Machine-learning estimates, not calculations

Formula  Space group  System  Theory  Remark  Result
4H-SiC  -  carbon on the silicon site paired with zinc at a silicon site  surrogate HSE06  shallow levels aren't counted  energy of the +1/0 transition above the valence band top 0.07 eV
monoclinic ZrO2  -  nearest-neighbour pair of the C_i defect and a single O vacancy  ML-estimated HSE06  shallow levels aren't counted  thermodynamic +6/+4 level above the valence band 2.04 eV
monoclinic HfO2  P21/c  Ag substituting for Hf directly beside Mg substituting for Hf  estimated HSE06  shallow levels aren't counted  -2/-3 thermodynamic level below the CBM 3.97 eV
In0.5Ga0.5As, with In and Ga in alternate (001) planes (the real alloy is mostly random)  -  Mo_int^+3  ML-estimated r2SCAN  -  rate-limiting migration barrier 1.25 eV
wurtzite AlN  -  substitutional O on the N site with Fe at a site normally held by Al as its nearest neighbour  ML-estimated HSE06  -  binding energy (Fermi level at the valence band's top) -0.27 eV
bulk hexagonal BN  -  Si substituting for N immediately neighbouring substitutional Sn on the B site  ML-HSE06  -  pair binding energy (Si_N(-1) + Sn_B(-1) → Si_N–Sn_B(-2)) 0.46 eV
crystalline InGaZnO4, with Ga and Zn ordered in rows  -  complex of Mg replacing an In atom and a W atom occupying a Ga site  ML-estimated HSE06  -  complex binding energy, Mg_In(-1) + W_Ga(+2) → Mg_In–W_Ga(+1) 0.65 eV
HfZrO4  Pc  In on Hf's site next to a vacancy of Zr, an ordered alloy  surrogate HSE06  shallow levels aren't counted  transition level above valence band (0/-1) 1.03 eV
β-Si3N4  -  nearest-neighbor pair of an iron interstitial and a vacant nitrogen site  ML-predicted HSE06  shallow levels aren't counted  (0/-1) level measured from the valence band maximum 3.74 eV
rhombohedral LaAlO3  -  one Ga atom in place of a host Al atom immediately neighbouring substitutional N on the O site  ML-estimated HSE06  -  binding energy (positive if they attract) (between neutral defects) 0.12 eV
C  Fd-3m  interstitially diffusing Fe with charge +3, diamond-cubic  ML-predicted r2SCAN  -  migration barrier 2.3 eV
cubic Sc2O3  Ia-3  C on O's site next to Ta on Sc's site  surrogate HSE06  shallow levels aren't counted  ε(0/-1) measured down from the conduction band edge 0.28 eV
ZnTe  F-43m  0 state of Fe_i, zinc-blende  ML-r2SCAN  -  long-range migration barrier 0.52 eV
bixbyite Y2O3  -  Te_O + V_O complex with charge +2  surrogate HSE06  -  activation energy for migration 2.46 eV
bulk 2H-WS2  -  Be at a W site paired with substitutional P on the S sublattice  ML-predicted HSE06  -  binding energy of the neutral pair 1.13 eV
α-quartz SiO2  -  As_O-O_Si pair  estimated HSE06  shallow levels aren't counted  +3/+2 level, VBM-referenced 0.66 eV
zinc-blende InP  -  Be on In's site next to W on In's site  ML-estimated HSE06  -  pair binding energy (Be_In(-1) + W_In(+1) → Be_In–W_In(0)) 0.29 eV
GaN  P63mc  Mn migration by the interstitial mechanism, wurtzite, charge +3  surrogate HSE06  -  energy barrier for diffusion (excluding formation) 1.4 eV
α-Al2O3  -  nearest-neighbour pair of the Nb-on-Al substitution and C on the Al sublattice  ML-estimated HSE06  shallow levels aren't counted  ε(0/-1) − E_V 5.24 eV
CaF2  Fm-3m  complex of a C atom occupying a Ca site and substitutional Ta on the Ca sublattice  surrogate HSE06  shallow levels aren't counted  thermodynamic charge transition level (+4/+3) from the valence band 3.99 eV
litharge-type SnO  -  Ti_int in the 0 charge state  estimated r2SCAN  -  migration enthalpy 1.06 eV
silicon  -  I_Si–V_Si pair in charge state +1  ML-estimated HSE06  -  long-range migration barrier 1.97 eV
2H-WSe2  -  Cl on Se's site next to Mg on W's site  ML-HSE06  shallow levels aren't counted  ε(0/-1) referenced to the valence band edge 0.32 eV
ZrSiO4  I41/amd  1NN complex of the V_O defect with W on the Si sublattice  estimated HSE06  -  binding energy (attraction positive) for W_Si(-1) + v_O(-1) → W_Si–v_O(-2) 2.53 eV